Surrogate-model predictions

Task: estimate the ML-predicted HSE06 result for one Be atom in place of a host Zr atom and a single Y atom replacing Zr on neighbouring sites in monoclinic ZrO2 (space group P21/c).
Answer: equilibrium binding energy at the host's own trapped hole's level 1.13 eV

Task: estimate the ML-estimated HSE06 result for the P_Si-Sc_Si pair in alpha-quartz SiO2.
Answer: energy gain upon P_Si(-1) + Sc_Si(-1) → P_Si–Sc_Si(-2) 0.17 eV

Q: What does estimated r2SCAN give for the +3 state of Bi on interstitial sites in anatase TiO2?
A: The hopping barrier for long-range diffusion is 1.45 eV.

Q: What does estimated HSE06 give for substitutional Sc on the Zn sublattice diffusing with a Zn vacancy in the -1 charge state in zinc-blende ZnTe?
A: The kinetic barrier to long-range diffusion is 1.39 eV.

Task: estimate the surrogate HSE06 result for S at a site normally held by O directly beside N at an interstitial site in β-Ga2O3.
Answer: binding energy of the +3 complex 0.53 eV

Q: What does ML-predicted HSE06 give for niobium on the tin site next to phosphorus on the oxygen site in rutile SnO2 (remark: shallow levels aren't counted)?
A: The +2/+1 ionization level above the VBM is 1.72 eV.

Task: estimate the ML-predicted HSE06 result for the nearest-neighbour configuration of Nb occupying one Hf site and a single Cu interstitial in monoclinic HfO2.
Answer: energy released by the reaction Nb_Hf(+1) + Cu_i(+2) → Nb_Hf–Cu_i(+3) -0.32 eV

Q: What does estimated HSE06 give for a Be atom occupying a Ce site paired with an extra, interstitial Ni atom in cubic CeO2?
A: The complex binding energy, Be_Ce(0) + Ni_i(+2) → Be_Ce–Ni_i(+2) is 2.37 eV.

Q: What does estimated HSE06 give for a Mn_i interstitial beside Li replacing a Mg atom in MgO (space group Fm-3m) (remark: shallow levels aren't counted)?
A: The ε(0/-1) − E_V is 5.17 eV.

Task: estimate the ML-HSE06 result for As on C's site next to Se on C's site in 3C-SiC (space group F-43m).
Answer: binding energy in the neutral charge state -0.6 eV

Q: What does ML-estimated HSE06 give for the I_P-In_P pair in zinc-blende InP (space group F-43m)?
A: The association energy for I_P(+2) + In_P(0) → I_P–In_P(+2) is 0.09 eV.

Q: What does estimated HSE06 give for the Ca_Hf-S_O complex in Hf0.5Zr0.5O2 in hafnia's polar orthorhombic form, with Hf and Zr in alternate (001) planes (remark: shallow levels aren't counted)?
A: The transition level above valence band (+6/+4) is 0.75 eV.

Q: What does ML-predicted HSE06 give for interstitial C next to interstitial K in wurtzite GaN?
A: The energy lowering upon pairing, C_i(-1) + K_i(+1) + e⁻ → C_i–K_i(-1) is 1.15 eV.

Task: estimate the ML-estimated HSE06 result for a single Be atom replacing In and Sr at a site normally held by In side by side in bixbyite In2O3 (space group Ia-3).
Answer: complex binding energy for total charge -2 0 eV

Task: estimate the ML-estimated HSE06 result for a complex of a C_N substitution and a Zn atom occupying a B site in h-BN (remark: shallow levels aren't counted).
Answer: transition level above valence band (+1/0) 0.72 eV

Task: estimate the estimated HSE06 result for the nearest-neighbour configuration of one Mn atom in place of a host Si atom and an extra Co atom between lattice sites in hafnon (HfSiO4) (remark: shallow levels aren't counted).
Answer: transition level above valence band (-3/-4) 7.08 eV

Task: estimate the ML-estimated HSE06 result for interstitial Fe next to interstitial Si in c-Si.
Answer: energy lowering upon pairing, Fe_i(+1) + Si_i(0) → Fe_i–Si_i(+1) 1.25 eV

Q: What does ML-estimated r2SCAN give for migration of interstitial Pt in LiTaO3 (space group R3c) (rhombohedral, charge +2)?
A: The migration enthalpy is 2.22 eV.

Task: estimate the ML-predicted r2SCAN result for mobile interstitial In [+3] in rutile GeO2.
Answer: activation energy for migration 0.64 eV

Q: What does ML-estimated r2SCAN meta-GGA give for interstitial vanadium diffusion in rhombohedral YOF (charge state +3)?
A: The migration barrier is 1.92 eV.

Task: estimate the ML-HSE06 result for the 1NN complex of an interstitial Cl atom with a single Hf atom replacing Al in theta-Al2O3 (remark: shallow levels aren't counted).
Answer: thermodynamic -1/-2 level above the valence band 6.13 eV

Task: estimate the ML-r2SCAN result for interstitial Ge in charge state +2 in bixbyite Y2O3.
Answer: energy barrier for diffusion (excluding formation) 1.52 eV

Q: What does surrogate HSE06 give for the 1NN complex of interstitial K with an interstitial Cu atom in alpha-CaF2 (remark: shallow levels aren't counted)?
A: The thermodynamic +3/+2 level above the valence band is 2.84 eV.

Task: estimate the ML-r2SCAN result for Cd on the B site paired with a B vacancy carrying total charge -4 in BAs (space group F-43m) (zinc-blende).
Answer: diffusion barrier 3.89 eV

Q: What does ML-predicted HSE06 give for Ga replacing a Zn atom next to Mo at a Zn site in wurtzite ZnO (space group P63mc) (remark: shallow levels aren't counted)?
A: The +4/+3 level relative to the VBM is 0.43 eV.

Task: estimate the surrogate HSE06 result for the O interstitial directly beside S occupying one O site in hexagonal La2O3.
Answer: stabilization energy of the pair in S_O(0) + O_i(0) → S_O–O_i(0) 1.35 eV

Task: estimate the ML-HSE06 result for a nearest-neighbor pair of the nitrogen vacancy and nitrogen in place of one aluminum atom in wurtzite AlN.
Answer: pair binding energy at total charge +2 1.76 eV

Task: estimate the ML-HSE06 result for a complex of a C atom at an interstitial site and interstitial K in C (space group Fd-3m).
Answer: binding energy (positive if they attract) (Fermi level at mid-gap) 1.58 eV

Q: What does ML-estimated HSE06 give for a complex of As substituting for O and Hf replacing a Be atom in wurtzite BeO?
A: The neutral-state association energy is 4.92 eV.

Q: What does estimated r2SCAN give for interstitial Sn, q = +4 in Si2N2O (orthorhombic)?
A: The migration barrier is 1.32 eV.

Task: estimate the ML-predicted HSE06 result for Be on In's site next to F on As's site in CuAu-type InGaAs2 (an ordered alloy).
Answer: binding energy (positive if they attract) (Be_In(-1) + F_As(+2) → Be_In–F_As(+1)) 0.89 eV

Q: What does surrogate r2SCAN give for migration of interstitial Re in Y3Al5O12 (space group Ia-3d) (garnet, charge +3)?
A: The migration enthalpy is 1.4 eV.